Estimated by a model fitted to DFT

| formula | space group | case | theory | result |
|---|---|---|---|---|
| theta-alumina | - | N(O)-Nb(Al) | ML-predicted HSE06 hybrid DFT | E_b ((N(O)–Nb(Al))[0] formed from N(O)[-1] + Nb(Al)[+1], positive = bound) 1.3 eV |
| monoclinic HfO2 | P21/c | B on Hf's site next to Br on O's site | ML-estimated HSE06 hybrid DFT | E_b ((B(Hf)–Br(O))[-1] formed from B(Hf)[-2] + Br(O)[+1], positive = bound) 2.32 eV |
| AlN | P63mc | Ga migration by the interstitial mechanism, wurtzite, charge -1 | ML-HSE06 hybrid DFT | migration barrier 1.24 eV |
| cubic diamond (carbon) | - | As(C)-Ni(i) | ML-HSE06 hybrid DFT | E_b (Fermi energy at the conduction band edge, positive = bound) 2.64 eV |